Machine-learning estimates for real and hypothetical materials:

| crystal | method | remark | work of separation [J/m²] |
|---|---|---|---|
| Zn(0001)/C-terminated MoC(0001) stack | ML-r²SCAN+rVV10 | this method failed a lab check | 2.71 |
| Au(111) on Sn-ended Zr2SnC(0001) (211 MAX structure) | ML-r²SCAN+rVV10 | this method failed a lab check | 2.24 |
| Pb(111)/Na$_2$O(110) stack | ML-r²SCAN+rVV10 | this method failed a lab check | 0.73 |
| Ru(0001) on Al-ended V2AlC(0001) (211 MAX structure) | ML-r²SCAN+rVV10 | this method failed a lab check | 4.87 |
| Na(110) on SnO(001) (litharge structure) | ML-r²SCAN+rVV10 | this method failed a lab check | 0.30 |
| Cu(001)/YVO$_4$(110) stack | ML-r²SCAN+rVV10 | this method failed a lab check | 0.84 |
| Cr(110)/Si-terminated Ti$_3$SiC$_2$(0001) stack | ML-r²SCAN+rVV10 | this method failed a lab check | 4.18 |
| Zr(0001)/Ta-terminated tungsten carbide-type TaN(0001) stack | ML-r²SCAN+rVV10 | this method failed a lab check | 4.65 |